These calculated values have been blurred a little, so none is exact.

The short answer is that the approximate HSE06 binding energy Eb (neutral defects, positive means attraction) for a complex of hydrogen at an interstitial site and nitrogen-site carbon in hexagonal BN is 3.7 eV.
At the approximate HSE06 level, the (5+/4+) defect level below the bottom of the conduction band for C on O's site in beta-Ga2O3 (C2/m) (remark: C_O(+5) may not be converged) is 3.51 eV.
Property: (1+/1−) defect level below the bottom of the conduction band; system: oxygen-site fluorine in sinoite (Si2N2O); approximate HSE06 value: 2.6 eV.
With exchange and correlation described by approximate HSE06, the binding energy Eb (neutral defects, positive means attraction) for a complex of silicon-site magnesium and silicon-site carbon in beta-Si3N4 (P63/m, hexagonal) is about 2.88 eV.
The CBO (HfS2 relative to Na3P) obtained with approximate r2SCAN+rVV10 with HSE06 band edges for HfS2(0001) on a Na3P(0001) substrate is -0.82 eV.
